Surrogate-model predictions

Formula, Functional, Remark, Work of separation (WoS) [J m⁻²]
HfIr3(100) with a NdHg(110) overlayer, ML-estimated r2SCAN+rVV10, -, 3.73
P6/mmm AlB2(0001) on Fm-3m LiCl(100), ML-estimated r2SCAN+rVV10, this method failed a lab check: work of separation, 0.22